Surrogate-model predictions

ML-predicted HSE gives the Ca_{Hf}-N_{i} associate in monoclinic hafnium oxide a pair binding energy (positive means attraction) for (Ca_{Hf}-N_{i})′ formed from Ca_{Hf}′′ + N_{i}• of 1.2 eV.